In place of calculations or measurements, all entries below give a machine-learned model's estimate of what the named method would yield. Some random noise has been added.

This section concerns an interstitial Na atom and Ni on the Ti sublattice on neighbouring sites in rutile TiO2, whose association energy (energy released on pairing, with all species neutral) in estimated HSE06 is 3.34 eV.
In estimated HSE06, the defect-pair binding energy (all species neutral, positive for attraction) associated with Ru substituting for In and the H-on-P substitution in adjacent positions in the zinc-blende InP lattice is 0.3 eV.
Here the defect binding energy (pair and separate parts all uncharged, positive means bound) for a defect pair in cubic BN with the N vacancy next to Sc occupying one B site is given by estimated HSE06 as 3.4 eV.
The estimated r2SCAN segregation energy (final minus initial energy as the dopant leaves the semiconductor interior for the best interface site) for YPd3 on Si(001) with the N interstitial at the interface (remark: an idealized interface) is about -2.3 eV.
When the V/Si(110) interface with one Sc atom in an interstitial position (remark: an idealized interface) is treated with estimated r2SCAN, the interfacial dopant segregation energy is -2.9 eV.
